Surrogate-model predictions for real and hypothetical materials.

When RbKNaH3 in P21/m is calculated with ML-DFT-r2SCAN, the average electron effective mass is 0.61 m0.

When the (0001) surface plane of Rb2Te in P63/mmc is calculated with ML-r2SCAN+rVV10, the surface energy is 0.25 J/m2.